Learned estimates of DFT results for possibly hypothetical materials:

formula; symmetry; theory; position of the lowest plasmon resonance [eV]
MgSc5Ga3As; I4/mcm; ML-DFT-r2SCAN; 14.5
LaYb3Sc2P3; Cm, monoclinic; ML-DFT-r2SCAN; 14.4
PdRh4B4; C2, monoclinic; ML-DFT-r2SCAN; 20.8
ZrSiB; P4/nmm; ML-DFT-r2SCAN; 19.3
Mg2TiIn5; I4/mmm, tetragonal; ML-DFT-r2SCAN; 12.1
NbRhGeZn; P4mm, tetragonal; ML-DFT-r2SCAN; 18.6
Mg3HfIr2In3; P-62m, hexagonal; ML-DFT-r2SCAN; 13.7
PdAg2Al2; C2/m; ML-DFT-r2SCAN; 13.3
La6Au5Si; Cmmm; ML-DFT-r2SCAN; 11.4
Sr2TiRh3Ge4; P4/m, tetragonal; ML-DFT-r2SCAN; 15.0
Ti2Te; I4/mmm, tetragonal; ML-DFT-r2SCAN; 18.6
Zr3Mg2Pt3Zn; Amm2, orthorhombic; ML-DFT-r2SCAN; 13.6
CaTaO3; Pnma, orthorhombic; ML-DFT-r2SCAN; 2.4
BaCa2Zn2; Cmc2_1, orthorhombic; ML-DFT-r2SCAN; 9.1
PdInAu4; I4/mcm, tetragonal; ML-DFT-r2SCAN; 15.1
Ti9Mn3Zn3Fe6Pt; P4mm, tetragonal; ML-DFT-r2SCAN; 14.7
MoNi6Cu; P4/mmm; ML-DFT-r2SCAN; 11.4
ScPdCuSi; F-43m, cubic; ML-DFT-r2SCAN; 14.8
KAu4In6; P-6m2, hexagonal; ML-DFT-r2SCAN; 10.5
ZrTa2Sc; P4/mmm, tetragonal; ML-DFT-r2SCAN; 17.1
BaSe2GeSb; P2_1/m, monoclinic; ML-DFT-r2SCAN; 11.5
Y2Pd4ZnSb3; P-4m2, tetragonal; ML-DFT-r2SCAN; 13.9
Cr3Zn; Cmmm, orthorhombic; ML-DFT-r2SCAN; 15.0
Pt12Zn3Ge; Cmcm, orthorhombic; ML-DFT-r2SCAN; 22.9
Au3Tl4; C2/m, monoclinic; ML-DFT-r2SCAN; 9.0
W20AlSi9; I422, tetragonal; ML-DFT-r2SCAN; 23.7
Y2W3Be; Pmm2, orthorhombic; ML-DFT-r2SCAN; 16.5
Y4Mg3Au; P4/mmm, tetragonal; ML-DFT-r2SCAN; 11.5
BaAu4As3; C222, orthorhombic; ML-DFT-r2SCAN; 11.5
Sr2Ca4PPd2; P3; ML-DFT-r2SCAN; 9.0
SrCoGe2; Cmcm, orthorhombic; ML-DFT-r2SCAN; 14.4
Ac3Mn5Zn2Co; Cmcm, orthorhombic; ML-DFT-r2SCAN; 12.2